Properties predicted by machine learning for possibly hypothetical materials (not calculations).

Formula	Space group	System	Theory	Remark	(0/-1) defect level above the top of the valence band [eV]
Na₂NbO₆Ta	R3, rhombohedral	niobium-on-tantalum antisite defect	ML-r2SCAN with HSE06 band edges	further charges may be stable	4.6
HfO₄Pb₂	I4/mmm, tetragonal	aluminum-on-lead substitution	ML-r2SCAN with HSE06 band edges	further charges may be stable	2.9
PScSnSr₂	P2₁/m, monoclinic	arsenic-on-tin substitution	ML-r2SCAN+rVV10 with HSE06 band edges	further charges may be stable	0.9
AlO₃Sc	C2/m, monoclinic	manganese-on-scandium substitution	ML-DD-RSH-CAM	further charges may be stable	3.7
AlGd₃In₄S₉	R3, rhombohedral	aluminum vacancy	ML-DD-RSH-CAM	further charges may be stable	0.2
Hf₂N₂S	Immm, orthorhombic	gadolinium-on-hafnium substitution	ML-r2SCAN with HSE06 band edges	further charges may be stable; 4f levels left out	0.0
AgF₁₉K₃La	C2/c, monoclinic	oxygen-on-fluorine substitution	ML-r2SCAN with HSE06 band edges	further charges may be stable	2.9
CN₂OSn₂	Pccn, orthorhombic	vanadium-on-tin substitution	ML-DD-RSH-CAM	further charges may be stable	2.1
O₆Pt₃Zn	Cmmm, orthorhombic	nitrogen-on-oxygen substitution	ML-HSE06 hybrid DFT	further charges may be stable	0.3
S₂Te	R3̄m, rhombohedral	aluminum-on-tellurium substitution	ML-HSE06 hybrid DFT	further charges may be stable	0.1
AgAlTeSe	I212121	N on Se's site	ML-r2SCAN+rVV10 with HSE06 band edges	further charges may be stable	0.1
BaO₃Sn₂	C2/c, monoclinic	cobalt-on-tin substitution	ML-r2SCAN with HSE06 band edges	further charges may be stable	1.5
BaGe₂N₂O₂	Pbcn, orthorhombic	germanium vacancy	ML-HSE06 hybrid DFT	further charges may be stable	2.8
BF₂GaNiO₃	P6₃/m, hexagonal	germanium-on-boron substitution	ML-r2SCAN with HSE06 band edges	further charges may be stable	3.8
Sr2(NO3)(OH)3	P-62m	Cl on O's site	ML-HSE06 hybrid DFT	further charges may be stable	2.5
Ho2Si2O7	P-1	Si vacancy	ML-r2SCAN with HSE06 band edges	further charges may be stable; 4f levels left out	2.3
Hf₇O₁₆Zr	P1, triclinic	zirconium vacancy	ML-r2SCAN with HSE06 band edges	further charges may be stable	1.5
Ca₃OSi	Imma, orthorhombic	boron-on-silicon substitution	ML-HSE06 hybrid DFT	further charges may be stable	0.1
NiO₆V₂	Pbcn, orthorhombic	vanadium vacancy	ML-HSE06 hybrid DFT	further charges may be stable	1.7
As₂BaCdZn	Cmme, orthorhombic	zinc vacancy	ML-r2SCAN+rVV10 with HSE06 band edges	further charges may be stable	0.0
O₉W₂Zn₃	P2₁/m, monoclinic	zinc vacancy	ML-HSE06 hybrid DFT	further charges may be stable	1.2
AsGa₄P₃	P4̄3m, cubic	thorium-on-gallium substitution	ML-HSE06 hybrid DFT	further charges may be stable	2.0
MoO3	R-3c	Ti on Mo's site	ML-r2SCAN with HSE06 band edges	further charges may be stable	0.8
Sc₂Se₃	Fddd, orthorhombic	manganese-on-scandium substitution	ML-r2SCAN with HSE06 band edges	further charges may be stable	0.6